Rough figures, taken from calculations and perturbed at random

Task: estimate the approximate hybrid DFT (HSE06) result for Al on C's site next to interstitial H in C (Fd-3m).
Answer: E_bind for E_F = E_v + E_g/2 (> 0 is attractive) 1.16 eV

Q: What does approximate hybrid DFT (HSE06) give for the Li_Zn–N_O complex in wurtzite ZnO (remark: Li_Zn probably holds its hole too weakly here)?
A: The E_bind for Li_Zn (q = -1) + N_O (q = 0) ⇌ (Li_Zn-N_O) (q = -1) (> 0 is attractive) is 0.21 eV.

Task: estimate the approximate hybrid DFT (HSE06) result for the Cd_Ga–F_N complex in wurtzite GaN.
Answer: E_bind for n-type limit, E_F = E_c (> 0 is attractive) 0.58 eV

Task: estimate the approximate hybrid DFT (HSE06) result for interstitial Ta diffusion in hexagonal BeO (P63mc) (wurtzite, q = +2, unpaired electrons: 1).
Answer: barrier to migration along the (0 0 1) plane 2.04 eV

Task: estimate the approximate hybrid DFT (HSE06) result for the F_O–S_O complex in monoclinic HfO2 (P21/c) (remark: F_O–S_O(+5) may not be converged; a level of F_O–S_O may be missing).
Answer: charge-state transition level (+3/+5) referenced to the VBM 1.48 eV

Task: estimate the approximate hybrid DFT (HSE06) result for Mo on W's site next to a vacancy of W in 2H-WS2 (P63/mmc) (remark: Mo_W–v_W(-3) may not be converged).
Answer: charge-state transition level (-3/-2) referenced to the VBM 0.88 eV

Task: estimate the approximate hybrid DFT (HSE06) result for the Sr_Hf–Y_Zr complex in monoclinic ordered Hf0.5Zr0.5O2 (Pc) (ordered arrangement of the alloy atoms) (remark: the host may rearrange around Sr_Hf–Y_Zr(0); the host may rearrange around Sr_Hf(+1)).
Answer: E_bind for Sr_Hf (q = +1) + Y_Zr (q = -1) ⇌ (Sr_Hf-Y_Zr) (q = 0) (> 0 is attractive) 0.97 eV

Task: estimate the approximate hybrid DFT (HSE06) result for the Bi_Si–N_i complex in diamond cubic Si.
Answer: E_bind for Bi_Si (q = +1) + N_i (q = -1) ⇌ (Bi_Si-N_i) (q = 0) (> 0 is attractive) 1.09 eV

Task: estimate the approximate hybrid DFT (HSE06) result for the Al_Y–H_i complex in cubic Y2O3.
Answer: E_bind for Al_Y (q = 0) + H_i (q = +1) ⇌ (Al_Y-H_i) (q = +1) (> 0 is attractive) 0.5 eV

Q: What does approximate hybrid DFT (HSE06) give for the Hf_Zr–F_i complex in monoclinic ZrO2 (remark: Hf_Zr–F_i(+1) can rearrange into a lower defect; Hf_Zr–F_i can rearrange into a lower defect; F_i(+1) can rearrange into a lower defect; F_i can rearrange into a lower defect)?
A: The E_bind for Hf_Zr (q = 0) + F_i (q = +1) ⇌ (Hf_Zr-F_i) (q = +1) (> 0 is attractive) is 0.02 eV.

Q: What does approximate hybrid DFT (HSE06) give for the C_O–Ti_In complex in bixbyite In2O3 (remark: C_O–Ti_In(+7) has rearranged away from the named sites; the host may rearrange around C_O–Ti_In(+7); C_O–Ti_In(+7) may not be converged; the host may rearrange around C_O–Ti_In(+5); C_O–Ti_In(+5) may not be converged)?
A: The charge-state transition level (+5/+7) referenced to the VBM is 1.04 eV.

Q: What does approximate hybrid DFT (HSE06) give for Ta on Mo's site next to interstitial H in 2H-MoS2 (P63/mmc)?
A: The E_bind for neutral pair from neutral constituents (> 0 is attractive) is 1.53 eV.

Task: estimate the approximate hybrid DFT (HSE06) result for interstitial S diffusion in orthorhombic Si2N2O (Cmc21) (orthorhombic, q = -2).
Answer: migration barrier along [0 0 1] 1.28 eV

Q: What does approximate hybrid DFT (HSE06) give for the Al_Zn–Ga_Zn complex in monoclinic ZnGaInO4 (P2/m) (ordered arrangement of the alloy atoms)?
A: The E_bind for p-type limit, E_F = E_v (> 0 is attractive) is -0.27 eV.

Q: What does approximate hybrid DFT (HSE06) give for the Mg_Al–Y_Al complex in alpha-Al2O3?
A: The E_bind for Mg_Al (q = +1) + Y_Al (q = +1) ⇌ (Mg_Al-Y_Al) (q = +2) (> 0 is attractive) is 0.42 eV.

Task: estimate the approximate hybrid DFT (HSE06) result for the N_C–O_C complex in 3C-SiC (F-43m).
Answer: E_bind for neutral pair from neutral constituents (> 0 is attractive) -0.23 eV